ML estimates for materials that may not exist.

According to ML-DFT-HSE06, Ti on Nb's site in NbO(AsO4) (space group P4/n) (remark: further charges may be stable) has a donor level (+/0) above Ev of 1.41 eV.
According to ML-DFT-r2SCAN, LaPt2Zn4 (space group #136) has a ħω_p of 4.79 eV.
At the ML-DFT-HSE06 level, Am4PdPt3O14 (space group Fd-3m) shows an estimated E_gap of 1.28 eV.
According to ML-r2SCAN+U, CrTe2O5 (space group #60) has an effective mass (holes) of 2.92 m_0.
At the ML-DFT-PBEsol level, Sr4AlNi2SnGe4 (space group #156) shows an estimated E_gap of 0.00 eV.
According to ML-r2SCAN+rVV10, SrMgGe6S8 (space group #1) has a shear modulus μ of 20.1 GPa.
According to ML-r2SCAN+rVV10, (C2H6OS)(CH2Si2) (space group P-1) has a shear modulus μ of 5.3 GPa.
According to ML-DFT-r2SCAN, the (0 1 0) facet of AgSi2P3 (space group #9) (from the bulk band edges) has a VBM depth below vacuum of 5.08 eV.
At the ML-DFT-r2SCAN level, La3Y9V2Cu2Pd8 (space group #164) shows an estimated E_gap of 0.00 eV.
According to ML-DFT-r2SCAN, Ta3Ru2 (space group R-3m) has an E_form of -0.32 eV per atom.
According to ML-DFT-HSE06, Ba6RhP2 (space group #12) has an estimated E_gap of 0.00 eV.
According to ML-r2SCAN+rVV10, amorphous In33Te58Se9 (remark: a learned potential made the glass) has a material density of 5.73 g/cm³.